These calculated values have been blurred a little, so none is exact.

The binding energy of the complex ((Ti(In)–V(O))^1+ formed from Ti(In)^1+ + V(O)^1+ + e⁻, isolated defects minus complex) for a nearest-neighbor V(O)–Ti(In) pair in c-indium oxide, according to approximate hybrid DFT (HSE06), is about 0.1 eV.
In approximate DFT (r2SCAN), the minimum energy found with respect to the nearest pair for charge +4 and defect–defect distance 4.28 Å associated with F on O's site next to Mo on In's site in bixbyite In2O3 (Ia-3) is about -0.22 eV.
Entry for a nearest-neighbor V(Ga)–Mg(Zn) pair in InGaZnO4 (IGZO) (#10, alloy in an ordered configuration) (remark: the host may rearrange around Mg_Zn–v_Ga(0); the host may rearrange around v_Ga(0); v_Ga can rearrange into a lower defect): approximate hybrid DFT (HSE06) binding energy of the complex (neutral defects, isolated defects minus complex) = 0.2 eV.
Result for B vacancy in cubic BAs (F-43m), approximate DFT (r2SCAN) level, (1-/2-) double acceptor level above the valence band: about 0.78 eV.
For a nearest-neighbor Zr(Hf)–Si(Hf) pair in HfO2 (hafnium oxide) (#29), approximate hybrid DFT (HSE06) gives the (0/1-) acceptor level below the conduction band as about 1.28 eV.
In the case of a nearest-neighbor N(O)–F(O) pair in ordered Hf0.5Zr0.5O2 (#7, alloy in an ordered configuration), the binding energy of the complex (neutral defects, isolated defects minus complex) from approximate hybrid DFT (HSE06) is 3.5 eV.
Checked the approximate r²SCAN+rVV10 with HSE06 band edges ΔEv (AlGaAs2 relative to BaTiO3) for a film of tetragonal AlGaAs2 (100) [zincblende (110)] on orthorhombic perovskite BaTiO3 (010) and got 3.9 eV.
With the approximate hybrid DFT (HSE06) functional, the energy difference ΔE (Si site in the 2nd Si0.75Ge0.25 atomic plane minus main interfacial site) for substitutional B on Ge or Si sites at the Si0.75Ge0.25/Si(110) interface (impurity sheet density 1.19×10¹⁴ cm⁻²) (remark: the alloy is an ordered stand-in) works out to about 0.0 eV.
At the approximate DFT (r2SCAN) level, the metastable (1-/2-) double acceptor level above the valence band for a nearest-neighbor V(Sc)–N(O) pair in bixbyite scandium oxide is about 2.56 eV.
Property: binding energy of the complex (neutral defects, isolated defects minus complex); system: a nearest-neighbor Y(Zr)–La(Zr) pair in zircon-type ZrSiO4; approximate hybrid DFT (HSE06) value: -0.2 eV.
In the case of a film of trigonal Si3N4 (10-10) on α-CaF2 (110), the ΔEv (Si3N4 relative to CaF2) from approximate r²SCAN+rVV10 with HSE06 band edges is about 3.90 eV.
In the approximate r²SCAN+rVV10 with HSE06 band edges description of a vertical SnSe2/Bi2Te2S heterostructure of monolayers, the ΔEc (SnSe2 relative to Bi2Te2S) is -0.3 eV.
In approximate hybrid DFT (HSE06), the binding energy of the complex (n-type limit, EF = Ec, isolated defects minus complex) associated with a nearest-neighbor N(C)–C(Si) pair in β-silicon carbide is 0.63 eV.
The predicted grain boundary segregation energy for the lowest-energy site for the Ir host with Sr solute at T = 750 K, using approximate DFT (r2SCAN), is about -3.23 eV.
